Estimated by a model fitted to DFT

Crystal  Functional  Remark  Work of separation [J/m2]
Ba2CaWO6 (101)/CsCuO (010) stack  ML-predicted r2SCAN+rVV10  -  1.12
monoclinic MoO2 (010)/YPt3 (111) stack  ML-predicted r2SCAN+rVV10  -  2.06
ZrTe2 (0001)/Lu2SiO5 (10-1) stack  ML-predicted r2SCAN+rVV10  this method failed a lab check: work of separation  0.29
Ni(001) on B-ended HfB2(0001) (aluminium diboride structure)  ML-predicted r2SCAN+rVV10  this method has passed no lab check, and failed one on pairs that react  5.43